Estimates for ideal, clean interfaces

compound; functional; remark; work of separation [J m⁻²]
V2B3(010) (Cmcm) deposited on V3Ge(100) (Pm-3n); surrogate r2SCAN+rVV10; -; 5
Cu2CdSiTe4(001) (I-42m) deposited on InP(100) (F-43m); surrogate r2SCAN+rVV10; -; 1.3
R-3m YOF(01-12) on P63/mmc MoSe2(0001); surrogate r2SCAN+rVV10; -; 0.4
SrS(100) (Fm-3m) deposited on LaSeF(0001) (P63/mmc); surrogate r2SCAN+rVV10; -; 0.7
Ti3O(10-11) (P-31c) deposited on ZnTe(110) (F-43m); surrogate r2SCAN+rVV10; this method failed a lab check: work of separation; 2
InGaSb2(112) (P-4m2) [zincblende (110)] deposited on PtS2(0001) (P-3m1); surrogate r2SCAN+rVV10; -; 0.2
Ge(111) (Fd-3m) deposited on Ba2ZnSb2(110) (Ibam); surrogate r2SCAN+rVV10; -; 1
Mo3Al2C(110) (P4132) deposited on NaYS2(0001) (R-3m); surrogate r2SCAN+rVV10; this method failed a lab check: work of separation; 1
AlGaAs2(100) (P-4m2) [zincblende (110)] deposited on CdS(100) (F-43m); surrogate r2SCAN+rVV10; -; 1.2
AlB2(10-11) (P6/mmm) deposited on Zr5Al3C(0001) (P63/mcm); surrogate r2SCAN+rVV10; -; 3.8
Pm-3m PaIr3(100) on Fd-3m PrPt2(111); surrogate r2SCAN+rVV10; -; 4.5
Co(100) (Fm-3m) deposited on Pa(101) (I4/mmm); surrogate r2SCAN+rVV10; -; 5.4
P-6m2 WN(0001) on P63/mmc BN(0001); surrogate r2SCAN+rVV10; this method failed a lab check: work of separation; 0.8
I41md NbP(001) on P63/mmc PtSn(10-11); surrogate r2SCAN+rVV10; -; 3.8
C2/m NbAs2(20-1) on P4/nmm CaHBr(001); surrogate r2SCAN+rVV10; this method failed a lab check: work of separation; 0.2
MoO3(100) covered by Ce(111); surrogate r2SCAN+rVV10; this method failed a lab check: a work of adhesion's change between two substrates; 4.8
NbPd3(001) (I4/mmm) deposited on ZrSe2(0001) (P-3m1); surrogate r2SCAN+rVV10; this method failed a lab check: work of separation; 1.5
MnPd(101) (P4/mmm) deposited on ZrSi2(021) (Cmcm); surrogate r2SCAN+rVV10; -; 3.1
SrMoO4(112) (I41/a) deposited on BaTiF6(10-10) (R-3m); surrogate r2SCAN+rVV10; -; 0.6
NbO(110) (Pm-3m) deposited on PtGe2(101) (Pnnm); surrogate r2SCAN+rVV10; -; 1.9
NbSb2(10-1) (C2/m) deposited on MoSe2(0001) (P63/mmc); surrogate r2SCAN+rVV10; this method failed a lab check: work of separation; 0.3
YSe(100) (Fm-3m) deposited on W2B(211) (I4/mcm); surrogate r2SCAN+rVV10; -; 2.3
W5Si3(100) (I4/mcm) deposited on MgWO4(010) (P2/c); surrogate r2SCAN+rVV10; this method failed a lab check: work of separation; 1.4
R-3m B13C2(0001) on P6422 TaSi2(0001); surrogate r2SCAN+rVV10; -; 3.6